Properties predicted by machine learning for possibly hypothetical materials.

* Sb(0001) (R-3m)/B6P(10-11) (R-3m) Schottky contact, lattice match 2: ML-r2SCAN+rVV10 with HSE06 band edges (remark: this method failed a lab check) electron barrier 1.36 eV
* PtCoO2(0001) (R-3m)/BaSiO3(001) (P212121) Schottky contact: ML-r2SCAN+rVV10 with HSE06 band edges (remark: this method failed a lab check) electron barrier 2.11 eV
* NbN(10-10) (P-6m2)/Al2O3(0001) (R-3c) Schottky contact: ML-r2SCAN+rVV10 with HSE06 band edges (remark: this method failed a lab check) electron barrier 5.58 eV
* LaRh2(111) (Fd-3m)/CaS(100) (Fm-3m) Schottky contact: ML-r2SCAN+rVV10 with HSE06 band edges (remark: this method failed a lab check) electron barrier 0.59 eV
* Na(110) (Im-3m)/CaO(100) (Fm-3m) Schottky contact: ML-r2SCAN+rVV10 with HSE06 band edges (remark: this method failed a lab check) electron barrier 1.69 eV
* Mo2GaC(0001) (P63/mmc)/MgTe(10-10) (P63mc) Schottky contact: ML-r2SCAN+rVV10 with HSE06 band edges (remark: this method failed a lab check) electron barrier 1.27 eV
* PrB6(111) (Pm-3m)/InTaO4(010) (P2/c) Schottky contact: ML-r2SCAN+rVV10 with HSE06 band edges (remark: this method failed a lab check; 4f levels left out) electron barrier 1.23 eV
* Ta(110) (Im-3m)/CaPtO3(011) (Cmcm) Schottky contact, lattice match 2: ML-r2SCAN+rVV10 with HSE06 band edges (remark: this method failed a lab check) electron barrier 1.55 eV
* Pm-3m SrTl(110) on I-4 Cu2ZnSnS4(001): ML-r2SCAN+rVV10 with HSE06 band edges (remark: this method failed a lab check) electron barrier 0.29 eV
* BaPd(010) (Cmcm)/Ba3SiO5(112) (I4/mcm) Schottky contact: ML-r2SCAN+rVV10 with HSE06 band edges (remark: this method failed a lab check) electron barrier 1.64 eV
* TbAs(100) (Fm-3m)/BaAu2O4(110) (I41/a) Schottky contact: ML-r2SCAN+rVV10 with HSE06 band edges (remark: this method failed a lab check; 4f levels left out) electron barrier 0.98 eV
* PtGe2(110) (Pnnm)/Gd2O3(110) (Ia-3) Schottky contact: ML-r2SCAN+rVV10 with HSE06 band edges (remark: this method failed a lab check; 4f levels left out) electron barrier 1.84 eV
* TiN(100) (Fm-3m)/GaN(110) (F-43m) Schottky contact: ML-r2SCAN+rVV10 with HSE06 band edges (remark: this method failed a lab check) electron barrier 0.71 eV
* Y3Ge5(011) (Fdd2)/CaS(100) (Fm-3m) Schottky contact: ML-r2SCAN+rVV10 with HSE06 band edges (remark: this method failed a lab check) electron barrier 1.12 eV
* InTe(100) (Fm-3m)/Li2Te(110) (Fm-3m) Schottky contact, lattice match 2: ML-r2SCAN+rVV10 with HSE06 band edges (remark: this method failed a lab check) electron barrier 1.65 eV
* TiSe2(0001) (P-3m1)/C(100) (Fd-3m) Schottky contact: ML-r2SCAN+rVV10 with HSE06 band edges (remark: this method failed a lab check) electron barrier 3.89 eV
* MoSi2(001) (I4/mmm)/BaPdS2(110) (Cmcm) Schottky contact: ML-r2SCAN+rVV10 with HSE06 band edges (remark: this method failed a lab check) electron barrier 0.19 eV
* ZrSi(010) (Cmcm)/RbDyS2(0001) (R-3m) Schottky contact: ML-r2SCAN+rVV10 with HSE06 band edges (remark: this method failed a lab check; 4f levels left out) electron barrier 2.90 eV
* Na(100) (Im-3m)/LaVO4(010) (P21/c) Schottky contact: ML-r2SCAN+rVV10 with HSE06 band edges (remark: this method failed a lab check) electron barrier 0.48 eV
* TiN(100) (Fm-3m)/SrMg2As2(10-11) (P-3m1) Schottky contact: ML-r2SCAN+rVV10 with HSE06 band edges (remark: this method failed a lab check) electron barrier 0.61 eV
* MoC(11-20) (P-6m2)/SrMg2As2(0001) (P-3m1) Schottky contact, lattice match 2: ML-r2SCAN+rVV10 with HSE06 band edges (remark: this method failed a lab check) electron barrier 0.57 eV
* Ni3Se2(11-20) (R32)/ScAlN2(100) (Pmc21) [wurtzite (11-20)] Schottky contact: ML-r2SCAN+rVV10 with HSE06 band edges (remark: this method failed a lab check) electron barrier 2.34 eV
* Ag(100) (Fm-3m)/MgPdF6(01-12) (R-3) Schottky contact: ML-r2SCAN+rVV10 with HSE06 band edges (remark: this method failed a lab check) electron barrier 0.83 eV
* HfTe3(001) (P21/m)/Y2Si2O7(110) (C2/m) Schottky contact: ML-r2SCAN+rVV10 with HSE06 band edges (remark: this method failed a lab check) electron barrier 4.14 eV